Estimates for ideal, clean interfaces

Formula & Method & Remark & Work of separation [J m-2] \\
\hline
Fd-3m YRh2(110) on Fm-3m ThP(100) & ML-r2SCAN+rVV10 & - & 2.83 \\
VB (010) (Cmcm)/TiTc (100) (Pm$\bar{3}$m) & ML-r2SCAN+rVV10 & - & 8.18 \\
LaH$_{2}$ (110) (Fm$\bar{3}$m)/CaSnO$_{3}$ (10$\bar{1}$4) (R$\bar{3}$) & ML-r2SCAN+rVV10 & this method failed a lab check: work of separation & 2.1 \\
Sr (111) on a Sc-terminated ScB$_{2}$ (11$\bar{2}$1) substrate & ML-r2SCAN+rVV10 & this method has passed no lab check, and failed one on pairs that react & 1.13 \\